Surrogate-model predictions

- HgTi2O5 (Cmmm): ML-r²SCAN+U estimated bandgap energy 2.22 eV
- B in Mo at 450 K: ML-DFT-r2SCAN segregation free energy at grain boundaries (ΔF$_{seg}$) -2.97 eV
- triclinic Se$_{8}$H$_{20}$P$_{14}$Ni (P$\bar{1}$): ML-DFT-HSE06 estimated bandgap energy 2.28 eV
- orthorhombic InS(010) covered by cubic Si(110): ML-r²SCAN+rVV10 with HSE06 band edges hole barrier from the film into the substrate 0.64 eV